Estimated by a model fitted to DFT

{"formula": "β-Mo2N(001) on an orthorhombic BaCl2(100) substrate", "xc": "ML-estimated r²SCAN+rVV10", "remark": "this method failed a lab check: work of separation", "work of separation [J/m^2]": 0.63}
{"formula": "orthorhombic PtO2(010) on an orthorhombic KO(111) substrate", "xc": "ML-estimated r²SCAN+rVV10", "work of separation [J/m^2]": 1.02}
{"formula": "P63/mmc Mg(0001) on Fdd2 Y3Ge5(001)", "xc": "ML-estimated r²SCAN+rVV10", "work of separation [J/m^2]": 1.53}
{"formula": "cubic Rb2PbCl6(100) on a tetragonal AgTcO4(001) substrate", "xc": "ML-estimated r²SCAN+rVV10", "work of separation [J/m^2]": 0.24}